Machine-learning estimates, not calculations

We ran ML-predicted DFT-HSE06 on a complex of an O interstitial defect and Lu incorporated on the C sublattice in 4H-silicon carbide (remark: shallow levels aren't counted) and found that its transition level ε(1-/2-) measured from the VBM is 2.75 eV. We ran surrogate DFT-HSE06 on In interstitial migration in β-gallium(III) oxide (+1 charge state) and found that its migration barrier is 0.88 eV. We ran surrogate DFT-HSE06 on a complex of a Cu interstitial defect and a Cr interstitial defect in sapphire (aluminum oxide) and found that its binding energy E_b ((Cr_i-Cu_i)^{••••••} formed from Cr_i^{•••} + Cu_i^{•••}, isolated defects minus complex) is -2.23 eV. When a complex of an O interstitial and K incorporated on the Si sublattice in alpha-quartz silicon dioxide (space group P3_221, No. 154) is calculated with surrogate DFT-HSE06 (remark: shallow levels aren't counted), the transition level ε(0/1-) measured from the VBM is 2.01 eV. When a complex of P incorporated on the O sublattice and Ga incorporated on the In sublattice in cubic indium(III) oxide is calculated with ML-predicted DFT-HSE06, the binding energy E_b ((Ga_In-P_O)^{•} formed from Ga_In^{×} + P_O^{•}, isolated defects minus complex) is 0.96 eV. We ran ML-predicted DFT-HSE06 on a complex of a H interstitial defect and C incorporated on the Ti sublattice in rutile titania (space group P4_2/mnm, No. 136) (remark: shallow levels aren't counted) and found that its transition level ε(1+/0) measured from the VBM is 2.86 eV. We ran estimated DFT-HSE06 on a complex of a C interstitial and O at a substitutional site in diamond (carbon) and found that its binding energy E_b (neutral defects, isolated defects minus complex) is 5.34 eV. When a complex of a Ni interstitial defect and a H interstitial defect in silicon (Si) is calculated with surrogate DFT-HSE06, the binding energy E_b ((H_i-Ni_i)^{•} formed from H_i^{•} + Ni_i^{×}, isolated defects minus complex) is 0.26 eV.